# A fitted model's guesses for known or invented materials (not simulated directly)

In₀.₆₂₅Al₀.₃₇₅As/GaAs₀.₅₆₂₅Sb₀.₄₃₇₅, pseudomorphic on GaAs₀.₆₂₅P₀.₃₇₅(110) by ML-HSE06 + spin-orbit coupling (remark: this method failed a lab check) -> ΔEv (In₀.₆₂₅Al₀.₃₇₅As relative to GaAs₀.₅₆₂₅Sb₀.₄₃₇₅) -0.53 eV